FrIn<sub>5</sub>S<sub>8</sub> (space group C2/m, No. 12), neutral indium vacancy, In-rich | ML-r²SCAN | energy of formation: 4.22 eV
NaPt<sub>2</sub>S<sub>3</sub> (space group P6<sub>3</sub>mc, No. 186), substitutional bromine impurity at the sulfur site, in the growth that favours it most | ML-r2SCAN with HSE06 band edges (remark: further charges may be stable) | formation energy with the Fermi level at midgap: 1.92 eV
a-SiO<sub>2</sub>/a-HfO<sub>2</sub> interface with Be–Li oxide interlayer (cation ratio 50:50, total cation dose 3.6×10¹⁴ cm⁻²) | ML-r²SCAN (remark: a learned potential made the glass; this method failed a lab check; the HfO2 is largely crystalline) | threshold voltage shift: -0.450 V
AuSc<sub>3</sub>O<sub>6</sub> (space group P-1, No. 2), (001) surface | ML-r2SCAN+rVV10 | ionisation energy: 6.74 eV
LaRh<sub>3</sub>Se (space group Pm-3m, No. 221), (110) surface | ML-r²SCAN | vacuum work function: 3.70 eV
TiTa<sub>6</sub>Ru<sub>2</sub> (space group C2/m, No. 12) | ML-r²SCAN | bulk modulus K: 223 GPa
Ti<sub>6</sub>WAl<sub>3</sub> (space group P2<sub>1</sub>/m, No. 11) | ML-r²SCAN | bulk modulus K: 129 GPa
amorphous Lu89Hf8Ta3 oxide | ML-r2SCAN+rVV10 (remark: a learned potential made the glass) | Young's modulus: 123 GPa